Please note that all values here are machine-learned estimates of the indicated method's results, not actual calculations or measurements. Some random noise has been added.

We consider one Ti atom in an interstitial position at the plane of contact between LaH₂ and Si(111) (remark: an idealized interface), for which the ML-predicted DFT-r2SCAN segregation energy (dopant energy at the best interface site minus that inside the semiconductor) is -0.3 eV.
Question: For the interface between Ni(001) and MgO(001) (rock salt structure) containing Zr at 6.3 atoms per nm² (remark: not checked against measurements), what is the relaxed separation energy per unit area in ML-predicted DFT-r2SCAN? Answer: about 1.09 J/m².
The value we adopt for the ML-predicted DFT-HSE06 binding energy (energy released on pairing) for neutral pair from neutral constituents of a vanadium interstitial paired with an Ag interstitial in cubic Y2O3 is about 0.4 eV.
The work of separation for NiAl(110) deposited over F impurities at 3.3e14 cm⁻² on HfSi₂(101) (C49 structure) (remark: not checked against measurements), according to ML-predicted DFT-r2SCAN, is 1.2 J/m².
Turning to Li on La's site next to interstitial vanadium in hexagonal La2O3 (P-3m1), the ML-predicted DFT-HSE06 binding energy (positive if they attract) (between neutral defects) amounts to 6.4 eV.
The entry for Fe(110) bonded to B-terminated TiB₂(0001) (aluminium diboride structure) with F at a coverage of 0.89 ML in between (remark: not checked against measurements) records the ML-predicted DFT-r2SCAN relaxed film-substrate work of separation as 0.65 J/m².
For a defect pair of interstitial sulfur and a selenium substitutional on oxygen in corundum (Al₂O₃), we find the ML-predicted DFT-HSE06 binding energy for neutral defects (energy released on pairing) to be about 0.6 eV.
With the ML-predicted DFT-HSE06 functional, the complex binding energy (positive means attraction) for neutral defects for a vacancy of Mg next to Sr on Mg's site in MgO (Fm-3m) works out to 0.51 eV.
In ML-predicted r²SCAN+rVV10, the relaxed adhesion energy (work per area to split the interface, minimized over which surface keeps the impurity) associated with NiAl(110) on NiSi₂(110) (fluorite structure) with a sheet density of 8.8e14 Cr atoms per cm² where the two meet (remark: this method has passed no lab check, and failed one on pairs that react) is about 2.7 J/m².
Here the solute segregation energy (energy with the dopant at its preferred interface site less that with it in the semiconductor) for TaNi₂Ga on Si(110) with a single Zn atom replacing Si at the interface (remark: an idealized interface) is given by ML-predicted DFT-r2SCAN as about -1.8 eV.
In ML-predicted DFT-HSE06, the binding energy (positive if they attract) (between neutral defects) associated with the (Nb(Si) + Pt(Si)) complex in diamond cubic silicon (Fd-3m, #227) is 1.81 eV.
ML-predicted DFT-HSE06 puts the binding energy (positive if they attract) (between neutral defects) for the complex formed by interstitial Nb and interstitial N in GaSb (gallium antimonide) at 2.5 eV.
The table lists the ML-predicted DFT-HSE06 binding energy (positive if they attract) (between neutral defects) for Bi on Si's site next to interstitial N in zinc-blende SiGe (F-43m, an ordered alloy) as 1.01 eV.
The entry for an extra H atom between lattice sites attached to a complex of one vacancy and four C on adjoining lattice sites in Si (silicon) records the ML-predicted DFT-HSE06 neutral-interstitial binding energy as about 3.6 eV.
The value we adopt for the ML-predicted DFT-HSE06 E_b (neutral pair from neutral constituents, isolated defects minus complex) of Ba on Si's site next to interstitial Sc in diamond cubic Si (Fd-3m) is about 2.4 eV.
Applied to a tantalum substitutional complexed with a vanadium substitutional in diamond cubic silicon (Fd-3m), ML-predicted DFT-HSE06 gives the binding energy (> 0 is attractive) for neutral pair from neutral constituents as 2.5 eV.
